Rough figures, taken from calculations and perturbed at random

With approximate HSE06, we obtain for the S-on-Si substitution with substitutional Pt on the Si site as its nearest neighbour in silicon a binding energy of the neutral pair of 1.49 eV. With approximate HSE06, we obtain for the Mg_Si-Na_i pair in α-quartz SiO2 (remark: the host may rearrange around Mg_Si–Na_i(+1); the host may rearrange around Mg_Si(0)) a binding energy (positive if they attract) (Mg_Si(0) + Na_i(+1) → Mg_Si–Na_i(+1)) of 0.85 eV. With approximate HSE06, we obtain for N on O's site next to Sc on Hf's site in monoclinic HfO2 (space group P21/c) (remark: N_O–Sc_Hf(+4) has rearranged away from the named sites) a fixed-charge binding energy for N_O(+4) + Sc_Hf(0) → N_O–Sc_Hf(+4) of 1.63 eV. With approximate HSE06, we obtain for one Mg atom in place of a host Al atom in the first coordination shell of the Mg-on-Al substitution in α-Al2O3 an association energy for Mg_Al(-1) + Mg_Al(-1) → Mg_Al–Mg_Al(-2) of -0.66 eV. Calculations on the nearest-neighbour pair of Si on the Hf sublattice and the La_Hf substitutional defect in Hf0.5Zr0.5O2 in hafnia's polar orthorhombic form, with Hf and Zr in alternate (001) planes with approximate HSE06 (remark: some electrons of La_Hf–Si_Hf(-3) may be the host's own; some electrons of Si_Hf(-2) may be the host's own) yield a fixed-charge binding energy (q = -3) of -0.1 eV.